# Neural-network predictions for possibly hypothetical materials (not simulated directly)

KAlTe2 [Pna21]; ML-r2SCAN+rVV10; bulk modulus: 21 GPa
hexagonal C [No. 194], isolated Zn solute atom; ML-r2SCAN+rVV10; heat of solution from its element: 7.0 eV
LiPa2UO8 [F222], U and Pa on each other's sites, charge: 0; ML-r2SCAN meta-GGA; energy to exchange two nearby atoms: -0.1 eV
monoclinic AlScZnMgS5 [No. 6], antisite magnesium on the scandium sublattice (Mg_Sc); ML-HSE06 hybrid DFT (remark: further charges may be stable); transition level above valence band (0/-1): 0.3 eV
tetragonal Sc2CaSi2 [No. 127], (2 1 1) surface; ML-r2SCAN meta-GGA; adsorption energy of NH3 by r2SCAN: -1.3 eV
ZrBaF6 [P2/c]; ML-r2SCAN+rVV10; energy of formation: -3.9 eV per atom
Co2Si(001) (Pnma)/WSe2(0001) (P6_3/mmc) Schottky contact; ML-r2SCAN+rVV10 with HSE06 band edges (remark: this method failed a lab check); electron barrier: 0.6 eV
orthorhombic BeZn3Se4 [No. 51]; ML-r2SCAN+rVV10; mean lattice thermal conductivity with one isotope of each element at 300 K by the Boltzmann equation in r2SCAN: 13 W/(m K)
rhombohedral NiCoLa2 [No. 160], (0001) surface; ML-r2SCAN+rVV10; work function: 2.9 eV
Pm-3m Ni3Si(100) on I-42d CuInS2(110); ML-r2SCAN+rVV10 (remark: this method failed a lab check); work of separation: 2.5 J/m²
Bi3ScW2O12 [C2/c]; ML-r2SCAN meta-GGA; hole mass: 2.7 m_e
tetragonal SnIn6Mg [No. 123], (1 0 0) surface; ML-r2SCAN meta-GGA; surface energy: 0.4 J/m²
Sr4GaMoO8 [P2/m], (100) surface, from the bulk band edges; ML-r2SCAN+U; ionization potential: 3.1 eV
CuZn(110) on Ni2B(101); ML-r2SCAN+rVV10 (remark: this method failed a lab check); work of separation: 3.6 J/m²
TaOsSe4 homobilayer; ML-r2SCAN+rVV10 (remark: this method failed a lab check); work of separation: 0.36 J/m²
Nb3Zr/a-Al2O3, with 4.5 interfacial O atoms per nm²; ML-r2SCAN meta-GGA (remark: a learned potential made the glass); unrelaxed work of separation: 2.6 J/m²
tetragonal C7Se2 [No. 119]; ML-r2SCAN+rVV10; energy of formation: 0.2 eV per atom
monoclinic TcGe2 [No. 12]; ML-DFT-LDA; bulk modulus: 174 GPa
single-layer ZrS3 in contact with 1T-TaS2; ML-r2SCAN+rVV10 with HSE06 band edges (remark: this method failed a lab check); electron barrier: 0.6 eV
tetragonal GaNa5Ge5 [No. 81]; ML-r2SCAN+rVV10; estimated band gap: 0.8 eV
tetragonal SrAs2F12 [No. 122]; ML-r2SCAN meta-GGA; mean electron mass: 0.9 electron masses
triclinic WSnMg2O6 [No. 1]; ML-HSE06 hybrid DFT; estimated band gap: 2.1 eV
NaPrO2 [Pca21]; ML-r2SCAN+rVV10 (remark: without LO-TO splitting); top optical phonon: 510 cm⁻¹
single-layer PtS2 in contact with Nb(110); ML-r2SCAN+rVV10 with HSE06 band edges (remark: this method failed a lab check); electron barrier: 1.9 eV
Al30.9Si6.7Ta4.2O34.4N23.9 glass; ML-r2SCAN meta-GGA (remark: a learned potential made the glass); static dielectric constant: 10
largely disordered TcTl on amorphous HfO2; ML-r2SCAN meta-GGA (remark: a learned potential made the glass); unrelaxed work of separation: 0.6 J/m²
Pd(111) on Nb-terminated Nb2AlC(0001); ML-r2SCAN+rVV10 (remark: this method failed a lab check); work of separation: 5.5 J/m²
NaGeCl3 [R3c]; ML-r2SCAN+rVV10 (remark: without LO-TO splitting); top optical phonon: 295 cm⁻¹
Sn(100) on Ti-terminated CaTiO3(010); ML-r2SCAN+rVV10 (remark: this method failed a lab check); work of separation: 0.6 J/m²
monoclinic HgMn4TeCl12 [No. 14]; ML-HSE06 hybrid DFT; estimated band gap: 2.5 eV
Ca6Al7O16 [I-43d], neutral O vacancy, O-rich; ML-r2SCAN meta-GGA; defect formation energy: 6.4 eV
monoclinic Ti6Lu3Nd2LaO21 [No. 15]; ML-r2SCAN+rVV10; shear modulus: 89 GPa